ML-HSE06 + spin-orbit coupling predicts that a Ga₀.₈₇₅In₀.₁₂₅Sb/In₀.₁₈₇₅Al₀.₀₆₂₅Ga₀.₇₅As₀.₅Sb₀.₅ heterostructure, strained to In₀.₇₅Al₀.₂₅As (001) (remark: this method failed a lab check) has a valence-band edge of In₀.₁₂₅Ga₀.₈₇₅Sb above that of In₀.₁₈₇₅Al₀.₀₆₂₅Ga₀.₇₅As₀.₅Sb₀.₅ of 0.44 eV. ML-r2SCAN+rVV10 gives amorphous Mg82H13C5 at 1.996 g/cm³ (remark: a learned potential made the glass) a Young's modulus E of 45.2 GPa. ML-r2SCAN+rVV10 predicts that LiInSnO₄ (P2₁/c) has an effective mass of holes of 2.98 m_0. ML-r2SCAN+U predicts that EuCoTeO6 (P-31c) has an effective mass of holes of 5.9 m_0. ML-r2SCAN with HSE06 band edges predicts that an OsO₂/InAlAs₂(001) stack (remark: this method failed a lab check) has an n-type barrier height of 0.79 eV. ML-DFT-r2SCAN predicts that a-ZrO₂ covered by largely disordered CdPb (remark: a learned potential made the glass) has an unrelaxed interfacial separation energy per unit area of 0.42 J/m^2. ML-r2SCAN+rVV10 predicts that bilayer RhTeCl (remark: this method failed a lab check) has a separation work of 0.291 J/m^2. ML-r2SCAN+rVV10 gives the Ti(0001)/1L MoSe₂ junction an unrelaxed separation energy per unit area of 1.97 J/m^2. ML-r2SCAN+rVV10 predicts that Cs3Rb2SiI8Br (Fm-3m) has a shear modulus of elasticity of 5.1 GPa. ML-DFT-r2SCAN gives the (001) facet of Sr₄GaGe₁₁ (P4/nmm) a surface energy σ of 0.64 J/m^2. ML-r2SCAN+rVV10 predicts that Mg₂Sc₂AlGaSe₈ (Pnma) (for T = 300 K) has an isotopically pure κph of 3.3 W/m·K. ML-r2SCAN+rVV10 gives LaTe(100) [Fm-3m] deposited on Ca₃Ti₂O₇(100) [Cmc2₁] (remark: this method failed a lab check) an interface separation energy of 0.94 J/m^2. ML-r2SCAN+rVV10 gives the (100) facet of In₄As₃P (Pmn2₁) a surface energy σ of 0.68 J/m^2. ML-DFT-r2SCAN predicts that a-HfO₂ covered by crystalline RuTc (remark: a learned potential made the glass; this method failed a lab check) has an effective work function (EWF) of 4.36 eV. ML-r2SCAN with HSE06 band edges predicts that Li on Ca's site in CaIn2O4 (Fd-3m) (remark: further charges may be stable) has an E(0/-1) - E_VBM of 1.13 eV. ML-r2SCAN+rVV10 predicts that a Fe(110)/Nb-terminated NbB₂(0001) stack (remark: this method failed a lab check) has a work of interfacial separation per unit area of 5.21 J/m^2. ML-RPBE gives the (0001) facet of P₇Co₆ (R-3m) an Ead of H using RPBE of -0.25 eV. ML-DFT-r2SCAN predicts that the (10-14) facet of Hf (hafnium metal) (R-3m) has an E_vac − EF of 3.54 eV. ML-r2SCAN+rVV10 with HSE06 band edges gives Ta₂C(01-11) [P-3m1] on a MgF₂(100) [P4₂/mnm] substrate (remark: this method failed a lab check) an n-type barrier height of 2.53 eV. an ML model of a dielectric-dependent hybrid + spin-orbit coupling gives a PbSn₀.₅Hf₀.₅O₃/CaZrO₃ heterostructure, strained to SrTiO₃ (001) (remark: this method failed a lab check) a valence-band edge of PbHf₀.₅Sn₀.₅O₃ above that of CaZrO₃ of 1.01 eV. ML-DFT-r2SCAN gives La₁₀NiSn₂Bi₂As (P3) an estimated bandgap energy of 0.00 eV. ML-DFT-r2SCAN predicts that a neutral O monovacancy (VO) in ZnInSbC₂O₅ (I4/mmm) (O-rich regime) has a defect formation enthalpy ΔHf of 4.07 eV. ML-DFT-r2SCAN gives BaCo₄Si₁₂ (Im-3) an estimated bandgap energy of 0.00 eV. ML-r2SCAN+rVV10 gives the graphite/1L WSi₂N₄ junction an unrelaxed separation energy per unit area of 0.35 J/m^2.